Machine-learning estimates, not calculations

Crystal, Method, Remark, Work of separation [J/m²]
L12 NbIr3(110) deposited on cubic KBr(100), surrogate r2SCAN+rVV10, this method failed a lab check: work of separation, 0.71
I4/mmm TiH2(101) on Fddd RuGa2(001), surrogate r2SCAN+rVV10, this method failed a lab check: work of separation, 2.47